In place of calculations or measurements, all entries below give a machine-learned model's estimate of what the named method would yield. Some random noise has been added.

The value we adopt for the estimated r2SCAN minimum segregation energy (interface minus semiconductor interior, at the most favourable site) of manganese at an interstitial site at the interface of silicon(110) with an overlayer of Rh2Sb (remark: an idealized interface) is -2.3 eV.
Entry for yttrium monosilicide (CrB type) on germanium(001) with the Au_i defect at the interface (remark: an idealized interface): estimated r2SCAN segregation energy (final minus initial energy as the dopant leaves the semiconductor interior for the best interface site) = -2.7 eV.
Estimated r2SCAN predicts the dopant segregation energy for a single nickel interstitial sitting between the HfW2 (relaxed from COD 1538989) film and the germanium(001) surface (remark: an idealized interface) to be -1.49 eV.
Q: What is the estimated r2SCAN interfacial segregation energy for a single cobalt interstitial at the buried interface of SiO1.22N0.52-covered SiGe(001) (remark: an idealized interface; a learned potential made the glass)? A: about -0.21 eV.
Note that the estimated r2SCAN best-site segregation energy (interface minus semiconductor interior) for substitutional boron in the interfacial region of molybdenum/silicon(111) (remark: an idealized interface) is about -0.64 eV.
The estimated r2SCAN number for the best-site segregation energy (interface minus semiconductor interior) of substitutional indium on the Si site at an interface site in the Pt5Ga3 (relaxed from COD 1523253)/silicon(001) stack (remark: an idealized interface) is -1.46 eV.
Question: For tin occupying one Si site at the interface that silicon(001) forms with Ta0.7La0.3O2.2 (remark: an idealized interface; a learned potential made the glass), what is the segregation energy per atom (most stable interface position minus a position inside the semiconductor) in estimated r2SCAN? Answer: 0.0 eV.
The estimated r2SCAN result for the interface segregation energy of aluminum at a site normally held by Ge at the interface between calcium monosilicide and germanium(001) (remark: an idealized interface) is about -0.6 eV.
The entry for phosphorus substituting for Si at the plane of contact between trinickel boride (relaxed from COD 8102955) and SiGe(110) (remark: an idealized interface) records the estimated r2SCAN minimum segregation energy (interface minus semiconductor interior, at the most favourable site) as -0.5 eV.
For the Ru_i defect at the boundary between silicon(111) and a film of Pd5In3 (relaxed from COD 1539292) (remark: an idealized interface), the dopant segregation energy (best interface site relative to the semiconductor interior, negative if the interface is preferred) expected from estimated r2SCAN is -2.27 eV.
For an interface between lead and silicon(001) containing one lithium atom in an interstitial position (remark: an idealized interface), estimated r2SCAN gives the interface segregation energy (referenced to the dopant inside the semiconductor, negative if the best interface site attracts it) as about -0.7 eV.
The short answer is that the estimated r2SCAN best-site segregation energy for one niobium atom in an interstitial position at the interface of silicon(110) with an overlayer of zirconium disilicide (remark: an idealized interface) is -1.7 eV.
The value we adopt for the estimated r2SCAN best-site segregation energy of the trimolybdenum silicide/silicon(110) interface with the nitrogen-on-Si substitution (remark: an idealized interface) is about -3.23 eV.
The estimated r2SCAN solute segregation energy (energy with the dopant at its preferred interface site less that with it in the semiconductor) for one zinc atom in an interstitial position at the interface between TiCu2Al and germanium(111) (remark: an idealized interface) is -1.89 eV.
With exchange and correlation described by estimated r2SCAN, the interfacial segregation energy for the Te_Si substitutional defect placed at the AuCu-on-silicon(001) interface (remark: an idealized interface) is -1.6 eV.
The interfacial segregation energy that estimated r2SCAN assigns to the antimony-on-Si substitution in the interfacial region of ZrMo2/SiGe(001) (remark: an idealized interface) is about -1.03 eV.
